Task: estimate the ML-r2SCAN meta-GGA result for AlSb3Zn4 [Immm].
Answer: bulk elastic modulus 57 GPa

Task: estimate the ML-r2SCAN meta-GGA result for Mn4Si3 [I222].
Answer: bulk elastic modulus 130 GPa